Formula, Space group, Functional, Result
Pt₃Co₂₂Nb₃La, #63, ML-r2SCAN, ρλ along the worst axis 29.3 ×10⁻¹⁶ Ω m²
TiYP, #62, ML-r2SCAN, cohesive energy Ec 5.26 eV atom⁻¹